Cd0.65Cu0.8In1.1Sn0.45O4: ML-estimated m_e* = 0.91 m0

Cl6Cs3In: ML-estimated m_e* = 1.29 m0